Dy$_2$MgSn$_2$ (space group P$\bar{6}$2m, hexagonal) was studied in ML-r2SCAN, where its cohesive energy equals 4.04 eV per atom.
YGaO$_2$Se (space group Cmc2$_1$, orthorhombic) was studied in ML-r2SCAN, where its cohesive energy equals 5.55 eV per atom.